Surrogate-model predictions

Compound & Space group & Case & Theory & Result \\
\hline
wurtzite ZnO & P63mc & single Sn atom replacing Zn paired with the Cu_i defect at nearest-neighbour distance & ML-predicted HSE06 & complex binding energy for total charge +4 -1.78 eV \\
monoclinic ZrO2 & P21/c & 1NN complex of the Ga-on-Zr substitution with W substituting for Zr & ML-HSE06 & binding energy of the pair in charge state -2 -0.02 eV \\
bixbyite In2O3 & Ia-3 & Nb replacing an In atom next to a S atom occupying an O site & ML-predicted HSE06 & pair binding energy at total charge +8 -2.69 eV \\
diamond (C) & - & nearest-neighbor pair of interstitial O and a Ni atom at an interstitial site & ML-HSE06 & pair binding energy at total charge -1 2.34 eV \\
wurtzite AlN & - & beryllium replacing an aluminum atom next to a Na_i interstitial & ML-HSE06 & charge-conserving binding energy for Be_Al(0) + Na_i(+1) → Be_Al–Na_i(+1) 0.49 eV \\
4H-SiC & - & As on C's site next to interstitial K & ML-HSE06 & binding energy associated with As_C(+1) + K_i(+1) → As_C–K_i(+2) -0.33 eV \\
beta-Ga2O3 & - & C on Ga's site next to interstitial O & estimated HSE06 & reaction energy gain for C_Ga(+1) + O_i(+1) → C_Ga–O_i(+2) 0.86 eV \\
polar orthorhombic HfO2 & - & nearest-neighbor pair of a Cu_i interstitial and S in place of one O atom & ML-estimated HSE06 & pair binding energy at total charge -2 0.92 eV \\